Estimated by a model fitted to DFT

ML-HSE06 predicts that the indium–lanthanum complex (In<sub>Hf</sub>–La<sub>Hf</sub>) in monoclinic HfO<sub>2</sub> (P2<sub>1</sub>/c) (remark: shallow levels aren't counted) has a (−2/0) thermodynamic transition level above the valence band edge of 1.31 eV.
ML-predicted HSE06 predicts that an aluminum-on-silicon substitution next to the vanadium interstitial in 4H-SiC (remark: shallow levels aren't counted) has a (+1/+2) thermodynamic transition level above the valence band edge of 1.06 eV.
ML-estimated HSE06 gives the barium–germanium complex (Ba<sub>Al</sub>–Ge<sub>Al</sub>) in alpha-Al<sub>2</sub>O<sub>3</sub> (R-3c) (remark: shallow levels aren't counted) a (+1/+2) thermodynamic transition level above the valence band edge of 0.85 eV.